formula, space group, system, functional, remark, result
HfPd₂Zn, C2/m, -, ML-r2SCAN, -, estimated VBM–CBM gap 0.00 eV
MgGa₂GeBr₄, Pmn2₁, (010) surface plane, ML-r2SCAN, -, surface formation energy 0.06 J/m²
cubic GaN(100) on top of tetragonal ThSiO₄(100), -, -, ML-r²SCAN+rVV10 with HSE06 band edges, -, valence band offset (GaN relative to ThSiO₄) 1.86 eV
La₀.₅Y₀.₅InO₃/BaTiO₃ on a (001) KTaO₃ substrate, -, -, an ML model of a dielectric-dependent hybrid + spin-orbit coupling, this method failed a lab check, conduction band offset (BaTiO₃ relative to La₀.₅Y₀.₅InO₃) -1.57 eV
Sc₈In₈Se₂₁S₃, I4₁22, (112) surface plane, ML-r²SCAN+rVV10, -, surface formation energy 0.57 J/m²
Ta with Se in solid solution (600 K), -, -, ML-r2SCAN, -, free energy change per solute atom on segregation from the bulk to grain boundaries -1.68 eV
Y₃Pt₄In₄, Immm, (010) surface plane, ML-RPBE, -, RPBE ΔE_ads(*S) -1.89 eV
cubic Si(100) on top of orthorhombic BaI₂(001), -, -, ML-r²SCAN+rVV10 with HSE06 band edges, -, valence band offset (Si relative to BaI₂) 1.86 eV
Sr₂RhGa₃, P6₃/mmc, (10-11) surface plane, an ML model of the study of adsorption in HSE06 (starting from r²SCAN's structures), -, energy of adsorption of CO from the Heyd–Scuseria–Ernzerhof (HSE06) functional -1.86 eV
AlSb/In₀.₁₂₅Al₀.₈₇₅As₀.₅Sb₀.₅ on a (110) GaSb substrate, -, -, ML-HSE06 + spin-orbit coupling, this method failed a lab check, conduction band offset (In₀.₁₂₅Al₀.₈₇₅As₀.₅Sb₀.₅ relative to AlSb) -0.21 eV
NiFeGe4Ba8, C2/m, -, ML-HSE06, -, estimated VBM–CBM gap 0.00 eV
amorphous As63Ni25Zr12 oxynitride with 8% N, -, -, ML-r²SCAN with HSE06's shift, a learned potential made the glass; this method failed a lab check, estimated Tauc gap energy ET 4.16 eV
GaN(0001)–ScRe₂ interface, -, -, ML-r²SCAN with HSE06 band edges, this method failed a lab check, ΦBn 0.48 eV
RbSbS2, C2/c, "(001) surface, from the bulk band edges", ML-HSE06, -, ionisation energy 5.00 eV
PbLa₄Sn₄O₁₅, P-3c1, -, ML-PBEsol, -, bulk modulus 160 GPa
skutterudite IrAs₃, -, germanium dopant on an arsenic site, ML-r²SCAN with HSE06 band edges, further charges may be stable, acceptor ionization energy (-/0) 0.00 eV